Estimated by a model fitted to DFT

formula  symmetry  system  theory  remark  result
ZnTe  F-43m  1NN complex of the N-on-Te substitution with a single C atom replacing Zn  surrogate HSE06  shallow levels aren't counted  -1/-3 level, VBM-referenced 2.18 eV
Si2N2O  Cmc21  vacancy on the N sublattice immediately neighbouring substitutional Ta on the Si site  ML-predicted HSE06  -  binding energy of the pair in charge state -1 2.79 eV